Y$_{2}$VRu$_{3}$ intermetallic [Cmmm] by ML-DFT-r2SCAN => reflectance at 450 nm 56 %
C12H18IN [P21] by ML-r2SCAN+rVV10 => E$_{coh}$ 4.5 eV per atom
K3Zn2PaSe6 [C2/m] by ML-r2SCAN + spin-orbit coupling => linear spin-splitting coefficient of the conduction band 0.000 eV Å
Sc$_{4}$Pd$_{3}$Mg intermetallic [R$\bar{3}$m], V$_{Mg}^{×}$ center, in the magnesium-rich limit by ML-DFT-r2SCAN => change in net magnetisation 0.0 μ_B
KBa$_{2}$Sc$_{2}$Pt$_{15}$ intermetallic [I4mm] by ML-DFT-r2SCAN => spectral width of the hyperbolic regime 0.00 eV
Y$_{4}$CrGeTe$_{2}$ [P2/m] by ML-r2SCAN+rVV10 => absorption cross section per particle volume (C$_{abs}$/V) for a small sphere immersed in water, 700 to 1350 nm 7.0 μm²/μm³
CaPtSn intermetallic [Pm] by ML-DFT-r2SCAN => ε′(633 nm) -1
Fe4NiPt5 [P4/mmm] by ML-DFT-r2SCAN => ε′(633 nm) -2
Sc$_{8}$CrCu$_{7}$Bi$_{16}$ intermetallic [Cmmm] by ML-DFT-r2SCAN => E$_{coh}$ 3.4 eV per atom
BaYPS [R3m] by ML-r2SCAN+rVV10 and r2SCAN => E$_{b}$ (hole polaron) 44 meV
Cr$_{3}$CePt$_{2}$ intermetallic [Imma] by ML-DFT-r2SCAN => resistivity–mean free path product (ρλ) 22 ×10⁻¹⁶ Ω m²
CdGe$_{15}$F$_{32}$ [P1] by ML-DFT-r2SCAN => formation energy with SOC -2.2 eV per atom